{"compound": "CsNa2BO3", "space_group": "Pmmn", "system": "Be on B's site, in the growth that favours it most", "method": "ML-r2SCAN with HSE06 band edges", "remark": "further charges may be stable", "midgap formation energy [eV]": -0.1}